ML estimates for known or invented materials:

Formula & Space group & System & Functional & E$_{surf}$ [J/m^2] \\
\hline
HfZnP & Pnma & (101) surface & ML-DFT-r2SCAN & 1.0 \\